Machine-learning estimates, not calculations

At the surrogate r2SCAN+rVV10 level, orthorhombic SrZnO2 (100) with a hexagonal ZnS (10-10) [4H polytype] overlayer shows a work of separation of 0.68 J m-2.
At the surrogate r2SCAN+rVV10 level, Pm-3m CsAu(100) on Pnma YCuS2(100) shows a work of separation of 0.87 J m-2.
According to surrogate r2SCAN+rVV10, hexagonal Ta4AlC3 (0001) with a cubic Co (110) overlayer has a work of separation of 4.67 J m-2.
At the surrogate r2SCAN+rVV10 level, hexagonal Hf3Al3C5 (0001) with an orthorhombic Ag3Sn (100) overlayer shows a work of separation of 2.34 J m-2.
At the surrogate r2SCAN+rVV10 level, hexagonal SrP (10-10) with a cubic ScPd3 (100) overlayer (remark: this method failed a lab check: work of separation) shows a work of separation of 2.18 J m-2.
At the surrogate r2SCAN+rVV10 level, rhombohedral SrCN2 (01-12) with a cubic LaPt2 (110) overlayer (remark: this method failed a lab check: work of separation) shows a work of separation of 1.1 J m-2.
According to surrogate r2SCAN+rVV10, Pnma HfSi(210) on R-3m KPrS2(0001) (remark: this method failed a lab check: work of separation) has a work of separation of 0.29 J m-2.
According to surrogate r2SCAN+rVV10, Fm-3m BaTe(100) on P21/c TaON(100) has a work of separation of 1.02 J m-2.
At the surrogate r2SCAN+rVV10 level, Pbcn FeAl3Si2(100) on F-43m BeSe(110) (remark: this method failed a lab check: work of separation) shows a work of separation of 0.77 J m-2.
According to surrogate r2SCAN+rVV10, tetragonal TaNi2 (110) with a tetragonal In (101) overlayer has a work of separation of 2.6 J m-2.
According to surrogate r2SCAN+rVV10, a Ta (110) coating on Sr-terminated SrVO3 (001) (cubic perovskite type) (remark: this method has passed no lab check, and failed one on pairs that react) has a work of separation of 1.82 J m-2.
According to surrogate r2SCAN+rVV10, Im-3m W(111) on Fm-3m Fe3Si(111) has a work of separation of 5.72 J m-2.
At the surrogate r2SCAN+rVV10 level, tetragonal ZrO2 (100) with a cubic CdS (110) overlayer shows a work of separation of 0.63 J m-2.
According to surrogate r2SCAN+rVV10, tetragonal BaSrTi2O6 (110) [perovskite (100)] with a TaN (10-10) (P-6m2) overlayer (remark: this method failed a lab check: work of separation) has a work of separation of 1.78 J m-2.
According to surrogate r2SCAN+rVV10, a Ce (111) coating on TiO2-terminated SrTiO3 (001) (cubic perovskite type) (remark: this method failed a lab check: a work of adhesion's change between two substrates) has a work of separation of 2.39 J m-2.
At the surrogate r2SCAN+rVV10 level, hexagonal Tb (0001) with a tetragonal TiGa3 (112) overlayer shows a work of separation of 2.84 J m-2.
At the surrogate r2SCAN+rVV10 level, P213 FeSi(110) on I4/mmm Ba2PbO4(001) shows a work of separation of 2.01 J m-2.
At the surrogate r2SCAN+rVV10 level, Li(110) on B-ended TaB2(0001) (aluminium diboride structure) (remark: this method has passed no lab check, and failed one on pairs that react) shows a work of separation of 3.51 J m-2.
At the surrogate r2SCAN+rVV10 level, cubic K2SiF6 (110) with a tetragonal SnO2 (100) overlayer shows a work of separation of 0.34 J m-2.
According to surrogate r2SCAN+rVV10, cubic RbBr (100) with a rhombohedral SrZrN2 (10-14) overlayer has a work of separation of 0.38 J m-2.
At the surrogate r2SCAN+rVV10 level, W (100) (Im-3m) with an orthorhombic CuSe2 (001) overlayer shows a work of separation of 3.77 J m-2.
According to surrogate r2SCAN+rVV10, trigonal Ta2C (0001) with a hexagonal Nb5N6 (0001) overlayer has a work of separation of 2.33 J m-2.
According to surrogate r2SCAN+rVV10, cubic Rb2PbCl6 (110) with a tetragonal Nb5Ge3 (110) overlayer (remark: this method failed a lab check: work of separation) has a work of separation of 2.37 J m-2.
According to surrogate r2SCAN+rVV10, SiO2 (101) (I-42d) with a cubic PdCu3 (100) overlayer (remark: this method failed a lab check: work of separation) has a work of separation of 1.98 J m-2.
According to surrogate r2SCAN+rVV10, monoclinic ZnWO4 (010) with a tetragonal Mo5Si3 (100) overlayer (remark: this method failed a lab check: work of separation) has a work of separation of 1.37 J m-2.
According to surrogate r2SCAN+rVV10, rhombohedral Cr2O3 (01-12) with an orthorhombic LaGaO3 (110) overlayer has a work of separation of 1.92 J m-2.
At the surrogate r2SCAN+rVV10 level, cubic CdF2 (110) with a cubic LuMg (100) overlayer (remark: this method failed a lab check: work of separation) shows a work of separation of 3.88 J m-2.
According to surrogate r2SCAN+rVV10, cubic PtIn2 (111) with a hexagonal Zr5Si3 (0001) overlayer has a work of separation of 3.18 J m-2.
According to surrogate r2SCAN+rVV10, Fd-3m Ti2C(110) on P-6m2 NbN(10-12) has a work of separation of 4.45 J m-2.
At the surrogate r2SCAN+rVV10 level, orthorhombic ZrGe2 (001) with a monoclinic TaSb2 (20-1) overlayer shows a work of separation of 1.68 J m-2.
According to surrogate r2SCAN+rVV10, P213 FeSi(110) on Pnnm In4Te3(010) has a work of separation of 1.21 J m-2.
At the surrogate r2SCAN+rVV10 level, Pm-3n V3Ge(100) on Pm-3m HoTl(100) shows a work of separation of 3.17 J m-2.